Estimates for ideal, clean interfaces

{"compound": "Mo3Ga(110) on an AlB2(10-11) substrate", "method": "ML-estimated r2SCAN+rVV10", "interface separation energy [J m⁻²]": 4.3}
{"compound": "LiO(0001) on a Na2PtO2(011) substrate", "method": "ML-estimated r2SCAN+rVV10", "interface separation energy [J m⁻²]": 1.84}